NbBaF7 in P4_2mc by ML-r2SCAN => bulk modulus 40.0 GPa
Sn2RuSc3YSr in Pnma by ML-r2SCAN => bulk modulus 60 GPa
RaMo2TeO9 in P21 by ML-r2SCAN => bulk modulus 51.2 GPa
Y4PdAu2Zn in R-3m by ML-r2SCAN => bulk modulus 87 GPa